# Properties predicted by machine learning for materials that may not exist

With ML-r²SCAN, we obtain for ScCo6Al5 (#65) a vibrational free energy at 1000 K of -262 meV atom⁻¹. Calculations on Cr2CaO4 (Fd-3m) with ML-r²SCAN yield a vibrational free energy at 1000 K of -175 meV atom⁻¹. Calculations on Ag2TiF5 (#62) with ML-r2SCAN+U yield a vibrational free energy at 1000 K of -367 meV atom⁻¹. With ML-r²SCAN, we obtain for ScGe (#221) a vibrational free energy at 1000 K of -406 meV atom⁻¹. Calculations on LuInO2(O2) (#8) with ML-r²SCAN yield a vibrational free energy at 1000 K of -233 meV atom⁻¹. With ML-r2SCAN+rVV10, we obtain for Ag2ZnAlSe4 (#82) a vibrational free energy at 1000 K of -465 meV atom⁻¹. With ML-r²SCAN, we obtain for RbBO2 (#167) a vibrational free energy at 1000 K of -221 meV atom⁻¹. Calculations on AgScOSe (P4/nmm) with ML-r²SCAN yield a vibrational free energy at 1000 K of -372 meV atom⁻¹. With ML-r2SCAN+rVV10, we obtain for Cr2Se3S (#156) a vibrational free energy at 1000 K of -338 meV atom⁻¹. With ML-r²SCAN, we obtain for Li3TiWO7 (#2) a vibrational free energy at 1000 K of -193 meV atom⁻¹. With ML-r2SCAN+rVV10, we obtain for Cs2Sn3S4 (Fmmm) a vibrational free energy at 1000 K of -483 meV atom⁻¹. Calculations on BaAg2SiS4 (#23) with ML-r²SCAN yield a vibrational free energy at 1000 K of -413 meV atom⁻¹. With ML-r2SCAN+U, we obtain for CuNi2CrO6 (#166) a vibrational free energy at 1000 K of -190 meV atom⁻¹. Calculations on Ti2AlCu2Si4 (#64) with ML-r²SCAN yield a vibrational free energy at 1000 K of -278 meV atom⁻¹. With ML-r²SCAN, we obtain for Ag4Be3(PO4)3Br (#218) a vibrational free energy at 1000 K of -195 meV atom⁻¹. With ML-r2SCAN+rVV10, we obtain for KSb2Se4 (#2) a vibrational free energy at 1000 K of -504 meV atom⁻¹. Calculations on MnIn2TeS3 (#1) with ML-r2SCAN+rVV10 yield a vibrational free energy at 1000 K of -415 meV atom⁻¹. Calculations on GdAsPS6 (#84) with ML-r²SCAN yield a vibrational free energy at 1000 K of -348 meV atom⁻¹. With ML-r²SCAN, we obtain for CsGaH4 (#62) a vibrational free energy at 1000 K of -175 meV atom⁻¹. Calculations on ScCrO3 (#148) with ML-r2SCAN+U yield a vibrational free energy at 1000 K of -164 meV atom⁻¹. With ML-r²SCAN, we obtain for CoNi (Im-3m) a vibrational free energy at 1000 K of -326 meV atom⁻¹. Calculations on Cs2BO2(OH) (#62) with ML-r2SCAN+U yield a vibrational free energy at 1000 K of -245 meV atom⁻¹. With ML-r2SCAN+U, we obtain for RaAg2FeV2O8 (#147) a vibrational free energy at 1000 K of -293 meV atom⁻¹. With ML-r2SCAN+rVV10, we obtain for C14H8Fe2Te4 (#14) a vibrational free energy at 1000 K of -34 meV atom⁻¹. With ML-r²SCAN, we obtain for SrCr5SnO12 (#2) a vibrational free energy at 1000 K of -183 meV atom⁻¹. With ML-r2SCAN+U, we obtain for RbNa2FeV2O8 (#147) a vibrational free energy at 1000 K of -248 meV atom⁻¹. Calculations on ZnCdSe2 (#33) with ML-r²SCAN yield a vibrational free energy at 1000 K of -460 meV atom⁻¹. Calculations on Ag4Ca2Si3O10 (#15) with ML-r²SCAN yield a vibrational free energy at 1000 K of -243 meV atom⁻¹. Calculations on Pr2Ca2SbAsO2 (P4mm) with ML-r²SCAN yield a vibrational free energy at 1000 K of -377 meV atom⁻¹. Calculations on YbOs (#221) with ML-r²SCAN yield a vibrational free energy at 1000 K of -514 meV atom⁻¹. With ML-r²SCAN, we obtain for CaZn3Te3Pb4SO24 (#1) a vibrational free energy at 1000 K of -239 meV atom⁻¹. With ML-r2SCAN+rVV10, we obtain for K3SbSe3 (#198) a vibrational free energy at 1000 K of -509 meV atom⁻¹.